Values estimated by a neural network for possibly hypothetical materials (not first-principles results)

ML-r2SCAN, against HSE06's band edges run on lanthanum(III) oxide (P-3m1, #164), interstitial cobalt atom finished: ionization energy of the deepest defect level, measured from the nearer band edge = 2.37 eV
ML-r2SCAN+rVV10, against HSE06's band edges run on silver beryllium indium sulfide AgBe2InS4 (P-1, #2), barium-on-indium substitution finished: ionization energy of the deepest defect level, measured from the nearer band edge = 0.84 eV
ML-r2SCAN+rVV10, against HSE06's band edges run on magnesium mercury zinc selenide MgHgZn2Se4 (I-42m, #121), interstitial hydrogen atom finished: ionization energy of the deepest defect level, measured from the nearer band edge = 0.369 eV
ML-r2SCAN, against HSE06's band edges run on KTlTiO3 (Pbcm), C on O's site finished: ionization energy of the deepest defect level, measured from the nearer band edge = 1.77 eV
ML-r2SCAN+rVV10, against HSE06's band edges run on GeTe2S5 (P3121, #152), interstitial nickel atom finished: ionization energy of the deepest defect level, measured from the nearer band edge = 0.61 eV
ML-r2SCAN+rVV10, against HSE06's band edges run on Mg2Cd3Se5 (I-4m2), Al on Mg's site finished: ionization energy of the deepest defect level, measured from the nearer band edge = 0.228 eV
ML-r2SCAN+rVV10, against HSE06's band edges run on Ag2CdSnSeS3 (Cm), Pd on Ag's site finished: ionization energy of the deepest defect level, measured from the nearer band edge = 0.362 eV
ML-r2SCAN+rVV10, against HSE06's band edges run on P4S5 (P21/m), Si on P's site finished: ionization energy of the deepest defect level, measured from the nearer band edge = 1.34 eV
ML-r2SCAN, against HSE06's band edges run on cadmium orthosilicate (Pbca, #61), bismuth-on-silicon substitution finished: ionization energy of the deepest defect level, measured from the nearer band edge = 1.31 eV
ML-r2SCAN, against HSE06's band edges run on BeSi5CN6 (I-4m2, #119), indium-on-carbon substitution finished: ionization energy of the deepest defect level, measured from the nearer band edge = 1.70 eV
ML-r2SCAN, against HSE06's band edges run on yttrium aluminum nitride YAl3N4 (Cm, #8), carbon-on-nitrogen substitution finished: ionization energy of the deepest defect level, measured from the nearer band edge = 1.71 eV
ML-r2SCAN, against HSE06's band edges run on scandium molybdate (Pbcn, #60), interstitial silver atom finished: ionization energy of the deepest defect level, measured from the nearer band edge = 1.11 eV